Within ML-r2SCAN, Ca<sub>4</sub>SnO<sub>5</sub> (P4/n) is found to have a static dielectric constant of 21.

NaAlGaAgTe<sub>2</sub>Se<sub>2</sub> (P4mm) was studied in ML-r2SCAN and r2SCAN+rVV10, where its static dielectric constant equals 10.

Within ML-r2SCAN, Ba3In4B8O21 (P-1) is found to have a static dielectric constant of 10.

Within ML-r2SCAN+U+rVV10 and HSE06, Cs<sub>3</sub>Ti<sub>2</sub>Cl<sub>9</sub> (Cmc2<sub>1</sub>) is found to have a static dielectric constant of 6.3.

Within ML-r2SCAN and r2SCAN+rVV10, KNbWO6 (C2/m) is found to have a static dielectric constant of 20.

Zn<sub>11</sub>Cd<sub>3</sub>S<sub>7</sub>O<sub>7</sub> (R3c) was studied in ML-r2SCAN, where its static dielectric constant equals 10.

SrPdRhO6 (P-31c) was studied in ML-r2SCAN and HSE06, where its static dielectric constant equals 17.

Within ML-r2SCAN+U and HSE06, Cr2P4O13 (P21/c) is found to have a static dielectric constant of 5.9.